compound, space group, functional, small-sphere absorption in water over the 700–1350 nm range [μm²/μm³]
Fe₈Cr₃Zn₇Zr₂Ge₄₂, "P-3m1, trigonal", ML-r2SCAN, 2.9
Ti₄AgSn₅, "P4/mmm, tetragonal", ML-r2SCAN, 4.2